Surrogate-model predictions

hexagonal La2O3, Re_La-V_La pair carrying total charge -4 / ML-r2SCAN / migration enthalpy 2.15 eV
SiC, mobile interstitial Co [+3], 4H / estimated HSE06 / migration barrier 3.14 eV
C (Fd-3m), Zr_C–V_C complex in charge state +1, diamond-cubic / surrogate r2SCAN / long-range migration barrier 9.46 eV
YOF, La interstitial carrying total charge +3, rhombohedral / estimated r2SCAN / rate-limiting migration barrier 2.18 eV
ZnO (P63mc), Mo migration by the interstitial mechanism, wurtzite, charge +2 / surrogate r2SCAN / migration energy 1.05 eV
polar orthorhombic HfO2, Au interstitial [+1] / estimated HSE06 / migration barrier 1.23 eV
CdTe (F-43m), interstitial fluorine diffusion, zinc-blende, charge +1 / ML-r2SCAN / energy barrier for diffusion (excluding formation) 0.75 eV
garnet Y3Al5O12, Ta interstitial [0] / estimated r2SCAN / migration barrier 1.1 eV
ZrO2, vacancy-mediated Ag_Zr (V_Zr partner) carrying total charge -6, tetragonal / estimated r2SCAN / long-range migration barrier 2.79 eV
ZnSe (F-43m), diffusing Ga interstitials [+3], zinc-blende / ML-predicted r2SCAN / migration barrier 1.02 eV
ZnTe, Co_int with charge -1, zinc-blende / ML-r2SCAN / activation energy for migration 0.56 eV
wurtzite AlN, C interstitial, q = 0 / ML-r2SCAN / kinetic barrier to long-range diffusion 2.07 eV
BeO (P63mc), +3 state of diffusing N interstitials, wurtzite / surrogate r2SCAN / rate-limiting migration barrier 2.31 eV